At the ML-DFT (r2SCAN) level, Zr₂Zn₄Ga₃Si in P4̄m2, #115 shows an absorption of a small sphere in water (700 to 1350 nm) of 4.1 μm²/μm³. According to ML-r²SCAN+rVV10, cubic tin telluride (100) deposited on 4H silicon carbide (112̄0) has an interface dipole of -0.7 eV. At the ML-DFT (r2SCAN) level, Ti3Rh12In in R-3m shows a states at the Fermi level of 0.8 per eV per atom. At the ML-DFT (r2SCAN) level, YAu₃Cd₂ in C2/m, #12 shows a formation energy with spin-orbit coupling of -0.5 eV/atom. At the ML-DFT (r2SCAN) level, Sc2RuSi2 in P4/mbm shows a reflectance (550 nm) of 48 %. At the ML-DFT (r2SCAN) level, Rb₂CdSi₂WO₉ in P1̄, #2 shows an ionic permittivity of 6. At the ML-DFT (r2SCAN) level, YAg2Au9 in R-3m shows a reflectance (550 nm) of 57 %. At the ML-DFT (r2SCAN) level, Sr₆LaAl(BO₃)₆ in R3̄, #148 shows an electron Frohlich coupling of 14. According to ML-r²SCAN+rVV10 with HSE06 band edges, hexagonal indium nitride (101̄0) covered by tetragonal ditantalum boride (101) (remark: this method failed a lab check) has a hole barrier of 1.5 eV. According to ML-DFT (r2SCAN), Co₂NiSn₆ in Fmmm, #69 has a volume of 19 Å³ per atom. According to ML-hybrid DFT (HSE06), Lu₂ZnS₄ in Pnma, #62 has a magnetic moment of 0.00 μB per atom. At the ML-DFT (r2SCAN) level, MgCu₃ in P6₃/mmc, #194 shows a cohesive energy of 3.4 eV/atom. According to ML-DFT (r2SCAN), AgCu3 in I4/mmm has an elastic constant (C12) of 118 GPa. According to ML-DFT (PBEsol), Mg₄CdAl₃ in P3m1, #156 has a magnetic moment of 0.00 μB per atom. According to ML-DFT (r2SCAN), ZrCd₂O₄ in Pmmm, #47 has an electron mass (along c) of 0.3 m_e. According to ML-DFT (r2SCAN), Cu₆SnBi in Pmm2, #25 has an absorption of a small sphere in water (700 to 1350 nm) of 4.6 μm²/μm³. According to ML-DFT (r2SCAN), Cd₄B₆O₁₃ in I4̄3m, #217 has an estimated least direct gap slope with log volume of -4.6 eV. According to ML-DFT (r2SCAN), VFe3Ir4 in I4/mmm has a mean field temperature of 771 K. According to ML-DFT (r2SCAN), Co₂PdPt₈ in C2/m, #12 has a lowest plasma frequency of 3.6 eV. According to ML-DFT (r2SCAN), beta-aluminum fluoride (at a temperature of 300 K) has a lattice thermal conductivity of 12 W/(m K). According to ML-DFT (r2SCAN), Sc3AlO2 in Pmmn has a longitudinal sound speed of 7.3 km/s. According to ML-DFT (r2SCAN), CuInGa₄ in P2₁/m, #11 has a least unscreened plasma energy over polarisations of 6.6 eV. At the ML-r²SCAN shifted to the HSE06 gap level, Li4Zn2TeO7 in P3m1 shows a Abbe number of 37. At the ML-r²SCAN+rVV10 level, Si₄Sn₇GeSe₁₆ in P2₁/c, #14 shows an estimated band gap with spin-orbit coupling of 1.3 eV.